Estimates, from a fitted model

# ML-estimated lattice constant a [nm]; ML-estimated Debye temperature θ_D [K]; ML-estimated volume per atom [Å³]; ML-estimated Knoop hardness [HV]; ML-estimated rigidity [GPa]
K3LuAs2O8 [P-3, #147], 0.5973 331 15.74 272 27.8
SmInCu [P63mc], 0.700 266 21.9 372 39.5
La0.425Ce0.075Sr0.425Ca0.075FeO3 [R-3c], 0.4775 474 11.77 846 79
AgCr2Cs3O8 [P-3m1, #164], 0.6219 198 19.44 230 11.4
Zn0.29Fe0.71Cu2GeSe4 [I-42m, #121], 0.5708 255 21.7 286 25.0
Ti0.91Hf0.09B2 [P6/mmm, #191], 0.3100 1102 8.73 2564 258
TlAg3F6 [I4/mmm], 0.733 161 15.27 121 10.3
NiMnFeCoSi4 [Pm-3m, #221], 0.5029 559 11.63 924 92
Hf0.12Zr0.88B2 [P6/mmm, #191], 0.3216 874 10.20 2057 235
Sr2NiWS6 [I4/m, #87], 0.754 256 20.8 323 25.9
CuAuC4N4 [P-43m, #215], 0.674 176 17.74 192 7.2
K2Co2(SeO4)3 [P213, #198], 0.679 320 14.45 286 21.8
InNiPO [P4/nmm], 0.3892 274 15.13 537 37.8
Y0.15Ca0.85Ni2 [P6/mmm, #191], 0.673 339 15.80 519 44.1
Ga0.61Ni0.46Co0.372Ru0.558 [Pm-3m, #221], 0.3803 347 12.55 419 72
Eu0.99Gd0.01AsO4 [I41/amd, #141], 0.725 372 13.61 667 45.4
PRhSe4 [I41md, #109], 0.776 208 22.9 283 18.6
NaPd [Fd-3m, #227], 0.5287 244 18.23 164 23.6
NbWC2 [Fm-3m, #225], 0.3770 622 10.67 1858 208
LaIn5Pd [P4/mmm, #123], 0.4653 224 24.1 222 31.8
Fe0.2Mn4.824Si2.44Al0.536 [P63/mcm, #193], 0.646 549 12.44 1121 90
LiP2Ru3 [P6/mmm, #191], 0.5460 374 13.69 907 74
MnGd0.95Y0.05FeCuO5.15 [P4/mmm, #123], 0.4109 411 11.40 714 56
CoLu2Mn3 [P63/mmc, #194], 0.5383 277 16.87 634 52
Pr3MnTl5 [R-3, #148], 0.896 163 26.7 190 25.1
Mo0.12Ta0.88S2 [R3m, #160], 0.3483 262 19.21 449 35.9
K3PO3 [P213], 0.920 307 18.49 169 14.1
AgAuBr1.2F2.8 [P-42c, #112], 0.666 148 18.86 114 9.6
Ba2SrTl2(ZnO4)2 [I4/mmm, #139], 0.4367 299 15.26 450 42.3
ReNBr4 [I4, #79], 0.968 120 28.7 144 7.4
Cu0.1Zn0.9 [Fm-3m], 0.945 322 14.49 333 40.3
PrOsCrO [P4/nmm, #129], 0.4594 262 16.19 783 52